Rough figures, taken from calculations and perturbed at random.

The approximate PBE0 prediction for the double donor level (+2/+1) above Ev of Ca on Al's site next to interstitial Cu in α-Al2O3 (R-3c) is about 1.44 eV.
Based on approximate PBE0, the donor level (+1/0) above Ev for Al on Ga's site next to Li on Zn's site in InGaZnO4 (P2/m, an ordered alloy) is estimated at about 0.9 eV.
Within the approximate HSE approximation, the transition level (-1/-3) above Ev for an yttrium dopant on a calcium site neighboring a missing calcium atom in CaF2 (Fm-3m, No. 225) (remark: the host may rearrange around Y_Ca–v_Ca(-3); at or just beyond a band edge in HSE06) takes the value about 9.9 eV.
The approximate r²SCAN value of the acceptor level (0/-1) above Ev for a magnesium dopant on a gallium site neighboring a phosphorus dopant on a nitrogen site in α-GaN (remark: Mg_Ga–P_N can rearrange into a lower defect) is about 0.67 eV.
The donor level (+1/0) above Ev for a fluorine dopant on an oxygen site neighboring a silicon dopant on a hafnium site in monoclinic HfO2 (P21/c, No. 14), according to approximate r²SCAN, is about 3.59 eV.
Within the approximate PBE0 approximation, the acceptor level (0/-1) above Ev for Mg on Zr's site next to a vacancy of O in monoclinic ZrO2 (P21/c) takes the value about 4.72 eV.
Entry for a carbon dopant on an oxygen site neighboring a carbon dopant on an oxygen site in monoclinic HfO2 (P21/c, No. 14) (remark: C_O–C_O(+8) may not be converged; C_O–C_O(+6) may not be converged; the host may rearrange around C_O–C_O(+8); a level of C_O–C_O may be missing): approximate r²SCAN transition level (+8/+6) above Ev = about 0.11 eV.
The approximate r²SCAN double acceptor level (-1/-2) above Ev for a hafnium dopant on an yttrium site neighboring an oxygen self-interstitial in C-type Y2O3 is about 4.97 eV.
For Ca on Al's site next to Zr on Al's site in alpha-Al2O3 (R-3c), the double acceptor level (-1/-2) above Ev expected from approximate r²SCAN is 7.51 eV.
[approximate r²SCAN] The donor level (+1/0) above Ev for a vacancy neighboring a fluorine interstitial defect in diamond-cubic Ge (Fd-3m, No. 227) is -0.4 eV.
The approximate HSE triple acceptor level (-2/-3) above Ev for Ge on Si's site next to a vacancy of N in β-Si3N4 (P63/m) is 4.52 eV.
Approximate PBE0 transition level (+3/+1) above Ev for a chlorine dopant on an oxygen site in monoclinic ZrO2 (remark: the host may rearrange around Cl_O(+3)): about 0.7 eV.
If approximate PBE0 is used for a fluorine dopant on an oxygen site neighboring a missing silicon atom in Si2N2O (Cmc21, No. 36) (remark: F_O–v_Si(-3) may not be converged), the resulting triple acceptor level (-2/-3) above Ev is about 4.22 eV.
Modelling a carbon dopant on a silicon site neighboring a phosphorus dopant on a germanium site in zinc-blende Si0.5Ge0.5 (ordered arrangement of the alloy atoms) (remark: C_Si–P_Ge(+1) can rearrange into a lower defect; C_Si–P_Ge(0) can rearrange into a lower defect) with approximate HSE, one finds that the donor level (+1/0) above Ev is 0.8 eV.
Turning to a scandium dopant on a gallium site neighboring a missing nitrogen atom in wurtzite GaN (P63mc, No. 186), the approximate r²SCAN acceptor level (0/-1) above Ev amounts to 2.7 eV.
Entry for a calcium dopant on a hafnium site neighboring a copper interstitial defect in monoclinic HfO2 (P21/c, No. 14): approximate HSE double donor level (+2/+1) above Ev = about 0.09 eV.
For silver on a lattice site in diamond cubic Si (Fd-3m, No. 227), we find the approximate r²SCAN acceptor level (0/-1) above Ev to be about 0.30 eV.
According to approximate PBE0, the transition level (+2/0) above Ev for a fluorine dopant on an oxygen site neighboring a hydrogen interstitial defect in cubic Y2O3 equals 3.5 eV.
